Machine-learning estimates, not calculations

At the surrogate r²SCAN+rVV10 level, the tetragonal AlInP2(100) [zincblende (110)]/monoclinic Al2O3(100) interface shows a separation work of 0.4 J/m². According to surrogate r²SCAN+rVV10, Ima2 Ba2In2O5(100) on Pm-3m BaSnO3(110) has a separation work of 2.6 J/m². At the surrogate r²SCAN+rVV10 level, the L12 VRh3(110)/body-centered cubic W(100) interface shows a separation work of 5.8 J/m². At the surrogate r²SCAN+rVV10 level, Pm-3m MgPd(110) on P3121 IrGe4(0001) shows a separation work of 2.3 J/m². At the surrogate r²SCAN+rVV10 level, the cubic ScPt3(111)/rhombohedral AgScO2(0001) interface (remark: this method failed a lab check: work of separation) shows a separation work of 2.7 J/m². According to surrogate r²SCAN+rVV10, P-6m2 WC(10-10) on I-42m Cu2CdSiTe4(001) (remark: this method failed a lab check: work of separation) has a separation work of 1 J/m². According to surrogate r²SCAN+rVV10, the cubic HfN(100)/cubic CdTe(100) interface (remark: this method failed a lab check: work of separation) has a separation work of 1 J/m². At the surrogate r²SCAN+rVV10 level, the cubic BaMoO3(100)/tetragonal InGaP2(100) [zincblende (110)] interface (remark: this method failed a lab check: work of separation) shows a separation work of 1.1 J/m². According to surrogate r²SCAN+rVV10, the trigonal V6C5(0001)/trigonal Sm2O2S(0001) interface (remark: this method failed a lab check: work of separation) has a separation work of 2.3 J/m². According to surrogate r²SCAN+rVV10, Pm-3m TiIr3(111) on Fm-3m Na2Se(111) (remark: this method failed a lab check: work of separation) has a separation work of 0.8 J/m². According to surrogate r²SCAN+rVV10, the D0a Cu3Al(100)/rhombohedral Ca2PI(0001) interface (remark: this method failed a lab check: work of separation) has a separation work of 0.2 J/m². According to surrogate r²SCAN+rVV10, the orthorhombic Sr2In2O5(100)/cubic PbS(100) interface has a separation work of 1.1 J/m².